Crystal	Theory	Remark	Predicted Tauc gap [eV]
amorphous Zr41La40Hf19 oxide	ML-r2SCAN with HSE06's shift	a learned potential made the glass; this method failed a lab check	5.3
amorphous zirconium silicon oxynitride (Si/(Zr+Si) = 0.21, N/(N+O) = 0.5)	ML-r2SCAN with HSE06's shift	a learned potential made the glass; this method failed a lab check	3.2
amorphous Si46Ge10Te29Se15	ML-r2SCAN with HSE06's shift	a learned potential made the glass; this method failed a lab check	1.1
amorphous calcium silicon oxynitride (Si/(Ca+Si) = 0.47, N/(N+O) = 0.47)	ML-r2SCAN with HSE06's shift	a learned potential made the glass; this method failed a lab check	4.4
amorphous strontium boron oxynitride (B/(Sr+B) = 0.35, N/(N+O) = 0.5)	ML-r2SCAN with HSE06's shift	a learned potential made the glass; this method failed a lab check	3.4
amorphous Ti0.57Ge0.27Al0.11Lu0.05O1.92	ML-r2SCAN with HSE06's shift	a learned potential made the glass; this method failed a lab check	4.3
amorphous B oxide	ML-r2SCAN with HSE06's shift	a learned potential made the glass; this method failed a lab check	8.1
amorphous Al0.34Te0.45S0.21	ML-r2SCAN with HSE06's shift	a learned potential made the glass; this method failed a lab check	1.5
amorphous In0.81Hf0.1Zn0.09O1.5	ML-r2SCAN with HSE06's shift	a learned potential made the glass; this method failed a lab check	2.3
amorphous silicon indium oxynitride (In/(Si+In) = 0.4, N/(N+O) = 0.49)	ML-r2SCAN with HSE06's shift	a learned potential made the glass; this method failed a lab check	3.2
amorphous Mg0.23Ge0.13Te0.64	ML-r2SCAN with HSE06's shift	a learned potential made the glass; this method failed a lab check	1.0
amorphous aluminum yttrium oxynitride (Y/(Al+Y) = 0.31, N/(N+O) = 0.6)	ML-r2SCAN with HSE06's shift	a learned potential made the glass; this method failed a lab check	3.8
amorphous As25Ga33Se42	ML-r2SCAN with HSE06's shift	a learned potential made the glass; this method failed a lab check	1.4
amorphous Si73Al22Cu5 oxide	ML-r2SCAN with HSE06's shift	a learned potential made the glass; this method failed a lab check	5.6
amorphous tungsten strontium oxynitride (Sr/(W+Sr) = 0.08, N/(N+O) = 0.5)	ML-r2SCAN with HSE06's shift	a learned potential made the glass; this method failed a lab check	2.9
amorphous Nb0.68P0.19Se0.09S0.04	ML-r2SCAN with HSE06's shift	a learned potential made the glass; this method failed a lab check	2.9
amorphous W0.64B0.24La0.12O2.46	ML-r2SCAN with HSE06's shift	a learned potential made the glass; this method failed a lab check	4.3
amorphous Si64Ir23B13 oxide	ML-r2SCAN with HSE06's shift	a learned potential made the glass; this method failed a lab check	4.8
amorphous hafnium aluminum oxynitride (Al/(Hf+Al) = 0.23, N/(N+O) = 0.5)	ML-r2SCAN with HSE06's shift	a learned potential made the glass; this method failed a lab check	3.4
amorphous Ta0.54Al0.31Ti0.15O2.12	ML-r2SCAN with HSE06's shift	a learned potential made the glass; this method failed a lab check	4.5
amorphous Ba0.59Al0.23Ge0.18O1.29	ML-r2SCAN with HSE06's shift	a learned potential made the glass; this method failed a lab check	4.6
amorphous Ge0.04Te0.59Se0.37	ML-r2SCAN with HSE06's shift	a learned potential made the glass; this method failed a lab check	0.7
amorphous Ge0.36Ti0.29Al0.28Si0.07O1.86	ML-r2SCAN with HSE06's shift	a learned potential made the glass; this method failed a lab check	4.5
amorphous tantalum hafnium silicon oxynitride (Hf/(Ta+Hf+Si) = 0.33, Si/(Ta+Hf+Si) = 0.22, N/(N+O) = 0.48)	ML-r2SCAN with HSE06's shift	a learned potential made the glass; this method failed a lab check	3.3